Estimated by a model fitted to DFT

Calculations on Zn(0001) on a LiF(001) substrate with estimated r²SCAN+rVV10 (remark: this method failed a lab check: a work of adhesion's change between two substrates) yield a work of separation of 0.2 J/m2.
Calculations on C15 LuIr$_{2}$(100) with a hexagonal ZrB$_{2}$(11$\bar{2}$0) overlayer with estimated r²SCAN+rVV10 yield a work of separation of 4.4 J/m2.
With estimated r²SCAN+rVV10, we obtain for bcc Li(100) with a B2 TiRe(100) overlayer a work of separation of 2.7 J/m2.
Calculations on R-3m RbYS2(10-11) on I4/mcm TlInSe2(110) with estimated r²SCAN+rVV10 yield a work of separation of 0.5 J/m2.
With estimated r²SCAN+rVV10, we obtain for cubic CsPbBr$_{3}$(110) with a hexagonal NiSb(10$\bar{1}$1) overlayer (remark: this method failed a lab check: work of separation) a work of separation of 0.7 J/m2.
Calculations on tetragonal WB(001) with a tetragonal Ta$_{2}$Si(211) overlayer with estimated r²SCAN+rVV10 yield a work of separation of 4.8 J/m2.
Calculations on fcc Ac(111) with an orthorhombic Zr$_{2}$Se(110) overlayer with estimated r²SCAN+rVV10 yield a work of separation of 2 J/m2.
With estimated r²SCAN+rVV10, we obtain for Pd(111) on Ti-ended Ti2SnC(0001) (211 MAX structure) (remark: this method has passed no lab check, and failed one on pairs that react) a work of separation of 5.5 J/m2.
Calculations on hexagonal CdSe(11$\bar{2}$0) with a cubic CoGa(110) overlayer with estimated r²SCAN+rVV10 (remark: this method failed a lab check: work of separation) yield a work of separation of 1 J/m2.
With estimated r²SCAN+rVV10, we obtain for P6/mmm ZrB2(0001) on Pm-3m Sr3SnO(100) a work of separation of 2.3 J/m2.
Calculations on P42/mnm CoGa3(100) on Fm-3m SnF3(100) with estimated r²SCAN+rVV10 (remark: this method failed a lab check: work of separation) yield a work of separation of 0.7 J/m2.
Calculations on GeO2 (10-10) [P3121] on RbLaS2 (10-14) [R-3m] with estimated r²SCAN+rVV10 yield a work of separation of 1.2 J/m2.
With estimated r²SCAN+rVV10, we obtain for tetragonal Ba$_{2}$PbO$_{4}$(001) with a hexagonal Ti$_{2}$AlC(0001) overlayer (remark: this method failed a lab check: work of separation) a work of separation of 4.4 J/m2.
Calculations on P63/mmc NiSb(0001) on P63/mmc Co(10-11) with estimated r²SCAN+rVV10 yield a work of separation of 3.5 J/m2.
With estimated r²SCAN+rVV10, we obtain for γ-Sr$_{2}$GeSe$_{4}$(100) with a tetragonal ZrO$_{2}$(100) overlayer a work of separation of 0.8 J/m2.
Calculations on rhombohedral Ni$_{3}$C(01$\bar{1}$2) with a tetragonal Mo$_{5}$Si$_{3}$(110) overlayer with estimated r²SCAN+rVV10 yield a work of separation of 4.8 J/m2.